Calculated results with some random noise added

When a defect pair of Sb on a lattice site and interstitial F in diamond cubic Si is calculated with approximate HSE06, the binding energy Eb (energy released on pairing) for (Sb_Si–F_i)^•• from Sb_Si^• + F_i^• is -0.56 eV.